Rb2Zr6O13 [C2/m] by ML-r2SCANh (remark: without LO-TO splitting) → maximum zone-center phonon frequency (no LO-TO splitting) 836 cm^-1
Rb3As5O9 [P2221] by ML-r2SCAN+U (remark: without LO-TO splitting) → maximum zone-center phonon frequency (no LO-TO splitting) 862 cm^-1
Tl6Bi3As2S9 [I-4m2] by ML-r2SCAN+rVV10 (remark: without LO-TO splitting) → maximum zone-center phonon frequency (no LO-TO splitting) 317 cm^-1
Cs4Ca2Zn3Br9Cl5 [P3121] by ML-r2SCAN+rVV10 (remark: without LO-TO splitting) → maximum zone-center phonon frequency (no LO-TO splitting) 312 cm^-1
Pb2ZrTiS6 [P4mm] by ML-r2SCANh (remark: without LO-TO splitting) → maximum zone-center phonon frequency (no LO-TO splitting) 404 cm^-1
Sr2InN [P21/m] by ML-r2SCAN (remark: without LO-TO splitting) → maximum zone-center phonon frequency (no LO-TO splitting) 433 cm^-1
Li2Ta4V2Ga7Sn4Pt2 [P21/c] by ML-r2SCAN (remark: without LO-TO splitting) → maximum zone-center phonon frequency (no LO-TO splitting) 354 cm^-1
Ca2PtSnO6 [P21/c] by ML-r2SCAN (remark: without LO-TO splitting) → maximum zone-center phonon frequency (no LO-TO splitting) 711 cm^-1